Approximate values from a learned model for possibly hypothetical materials:

formula & functional & remark & ideal work of separation (W_sep) [J/m²] \\
\hline
P4/nmm BiOCl(001) on P63/mmc InBO3(0001) & ML-r²SCAN+rVV10 & this method failed a lab check & 0.28 \\
tantalum pentoxide (110) covered by lithium (100) & ML-r²SCAN+rVV10 & this method failed a lab check & 1.93 \\
sodium iodide (100) covered by titanium carbide (100) & ML-r²SCAN+rVV10 & this method failed a lab check & 0.34 \\
CaGeN2 (110) covered by osmium (10-11), lattice match 2 & ML-r²SCAN+rVV10 & this method failed a lab check & 2.72 \\